Surrogate-model predictions

Q: What does estimated r2SCAN+rVV10 give for the Pm-3m NdB6(111)/Fm-3m NdSe(100) interface?
A: The ideal work of separation is 1.3 J m⁻².

Task: estimate the estimated r2SCAN+rVV10 result for the P4_132 Ta3Al2C(110)/Fm-3m Ca(100) interface.
Answer: ideal work of separation 2.33 J m⁻²

Q: What does estimated r2SCAN+rVV10 give for the P6_3/mmc Mo2GaC(10-10)/Fm-3m Ir(110) interface?
A: The ideal work of separation is 3.49 J m⁻².

Q: What does estimated r2SCAN+rVV10 give for the Pnma Sr2Sn(001)/I-42d CdSiAs2(110) interface?
A: The ideal work of separation is 1.13 J m⁻².

Q: What does estimated r2SCAN+rVV10 give for the R-3m Pt2Te3(0001)/I4/mcm TlInTe2(211) interface (remark: this method failed a lab check: work of separation)?
A: The ideal work of separation is 0.32 J m⁻².

Q: What does estimated r2SCAN+rVV10 give for Ccce AuSn4(001) on P-3m1 MgBr2(0001) (remark: this method failed a lab check: work of separation)?
A: The ideal work of separation is 0.22 J m⁻².

Q: What does estimated r2SCAN+rVV10 give for the Pm-3m BaNbO3(110)/Pnma SrSnO3(001) interface (remark: this method failed a lab check: work of separation)?
A: The ideal work of separation is 3.29 J m⁻².

Task: estimate the estimated r2SCAN+rVV10 result for the I-42m Cu2ZnGeS4(001)/C2/c Ba2ZnO3(001) interface.
Answer: ideal work of separation 1.11 J m⁻²

Task: estimate the estimated r2SCAN+rVV10 result for a Ta(110)/TaN(10−11) (ε-TaN type) stack (remark: this method has passed no lab check, and failed one on pairs that react).
Answer: ideal work of separation 4.44 J m⁻²

Q: What does estimated r2SCAN+rVV10 give for the I4/mcm W5Si3(110)/Pm-3m SrTl(110) interface?
A: The ideal work of separation is 2.09 J m⁻².

Task: estimate the estimated r2SCAN+rVV10 result for the Fm-3m ZrB12(111)/P6_3/mmc Tm(0001) interface.
Answer: ideal work of separation 4.84 J m⁻²

Q: What does estimated r2SCAN+rVV10 give for a Cu(001)/TaN-terminated TaN(11−21) (ε-TaN type) stack (remark: this method has passed no lab check, and failed one on pairs that react)?
A: The ideal work of separation is 2.65 J m⁻².

Q: What does estimated r2SCAN+rVV10 give for the I4/mcm CoSn2(101)/P4_2/n Nb3Si(100) interface?
A: The ideal work of separation is 2.56 J m⁻².

Task: estimate the estimated r2SCAN+rVV10 result for the P6_3/mmc Nb2GaC(0001)/Fm-3m Rb2Te(111) interface (remark: this method failed a lab check: work of separation).
Answer: ideal work of separation 1.15 J m⁻²

Q: What does estimated r2SCAN+rVV10 give for the Cmcm YGe3(001)/Fm-3m Rh(100) interface?
A: The ideal work of separation is 4.12 J m⁻².

Task: estimate the estimated r2SCAN+rVV10 result for the Fm-3m ScS(100)/Fddd TiGe2(010) interface.
Answer: ideal work of separation 1.13 J m⁻²